Neural-network predictions (not first-principles results)

Pd<sub>3</sub>CaSr<sub>2</sub>O<sub>6</sub> [Fmmm]
functional: ML-DFT-r2SCAN
hole mass: 2.5 m₀

Fe<sub>2</sub>Sb [P4/nmm]
functional: ML-DFT-r2SCAN
resistivity ρ at 300 K: 30 micro-ohm cm

nickel (Ni) [Fm-3m], Mn as a dilute alloying solute
functional: ML-DFT-r2SCAN
solution energy relative to the elemental solute: -0.4 eV

Zr<sub>2</sub>BiSbO<sub>8</sub> [Cmmm]
functional: ML-DFT-r2SCAN
B<sub>0</sub>: 184 GPa

indium(101) bonded to dimolybdenum nitride (100)
functional: ML-r²SCAN+rVV10
remark: this method failed a lab check
work of separation: 2.1 J/m2

CeAgTlBr<sub>6</sub> [P-31c]
functional: ML-r²SCAN+rVV10
B<sub>0</sub>: 20 GPa

Ba2Bi2O5 [P4mm]
functional: ML-DFT-r2SCAN
hole mass: 0.6 m₀

(0001)-oriented RbKGeTeO<sub>6</sub> surface [R3], from the bulk band edges
functional: ML-DFT-HSE06
valence band maximum below the vacuum level: 5.0 eV